Estimates, from a fitted model

The room-temperature ML-estimated band gap in Mg0.6Zn0.4O is 5.31 electron volts.
Moreover, Li2VAsO6 has an ML-estimated band-gap energy of 3.48 electron volts.